* Li(110) on VN(001) (rock salt structure): ML-r2SCAN+rVV10 (remark: this method failed a lab check) work of separation W_sep 1.68 J m-2
* Re(0001) on Nb-ended NbB2(0001) (aluminium diboride structure): ML-r2SCAN+rVV10 (remark: this method failed a lab check) work of separation W_sep 5.77 J m-2
* Pd(001) on a MoSi2(001) substrate: ML-r2SCAN+rVV10 (remark: this method failed a lab check) work of separation W_sep 4.74 J m-2
* Rh(111) on a LiGaO2(100) substrate: ML-r2SCAN+rVV10 (remark: this method failed a lab check) work of separation W_sep 2.05 J m-2